Estimates, from a fitted model

Columns: ML-estimated bandgap [electron-volts]; ML-estimated highest phonon frequency [cm^-1]
V₂FeO₇: 1.7 964
Na2TiBi2Se2O4: 1.4 602
Cs₁.₉₅Rb₀.₀₅Hg₃I₈: 2.5 188
As₇O₅F₁₁: 5.1 834
Sb₁.₉₄P₀.₀₆Te₃: 0.32 185
Cs₂V₄O₁₁: 2.1 1036
La3Bi(ClN2)3: 2.4 1085
Al₁.₅₈Ga₀.₄₂O₃: 7.4 819